A fitted model's guesses for known or invented materials (not first-principles results):

Calculations on Pm-3m YbIn(100) on Fm-3m BaO(100) with ML-r²SCAN+rVV10 (remark: this method failed a lab check) yield a work of separation per unit area of 1.3 J/m2.
With ML-r²SCAN+rVV10, we obtain for TaN (10-10) [P-6m2] on cubic Rb2Te (110) (remark: this method failed a lab check) a work of separation per unit area of 0.6 J/m2.
Calculations on cubic Laves phase ScNi2 (110) on trigonal TiTe2 (0001) with ML-r²SCAN+rVV10 (remark: this method failed a lab check) yield a work of separation per unit area of 1.7 J/m2.
With ML-r²SCAN+rVV10, we obtain for I-42d CuAlS2(110) on P-3m1 CaMg2As2(10-11) (remark: this method failed a lab check) a work of separation per unit area of 0.6 J/m2.